Surrogate-model predictions

Within ML-estimated HSE06, a complex of W substituting for Ga and W on the Ga site in InGaZnO4 (space group P2/m) (an ordered alloy) is found to have a binding energy with the Fermi level at mid-gap of -1.92 eV. Within surrogate HSE06, the nearest-neighbour pair of the B-on-Al substitution and Sn at a site normally held by Al in wurtzite AlN is found to have a binding energy (positive if they attract) (Fermi level at the conduction band's bottom) of 0.72 eV. Within ML-estimated HSE06, the As-on-In substitution adjacent to Sn at a site normally held by In in zinc-blende InP (remark: shallow levels aren't counted) is found to have a +3/+2 level, VBM-referenced of 0.31 eV. The Cl_O-Na_i pair in hexagonal La2O3 was studied in surrogate HSE06 (remark: shallow levels aren't counted), where its ε(+1/0) measured down from the conduction band edge equals 0.39 eV. An interstitial vanadium atom next to substitutional Al in diamond cubic Si (space group Fd-3m) was studied in ML-predicted HSE06, where its binding energy (positive if they attract) (between neutral defects) equals 1.69 eV. Ca substituting Ti and migrating via a Ti vacancy in the -6 charge state in TiO2 (rutile) was studied in ML-predicted HSE06, where its migration barrier equals 1.83 eV. Within surrogate HSE06, Ta substituting for Hf paired with Ti on the Zr site in Hf0.5Zr0.5O2 in hafnia's polar orthorhombic form, with Hf and Zr in alternate (001) planes (remark: shallow levels aren't counted) is found to have a position of the -2/-4 level above the VBM of 5.27 eV. Within ML-predicted HSE06, the +3 state of substitutional Cl on the O sublattice diffusing with a O vacancy in Y2O3 (space group Ia-3) (bixbyite) is found to have a kinetic barrier to long-range diffusion of 1.77 eV.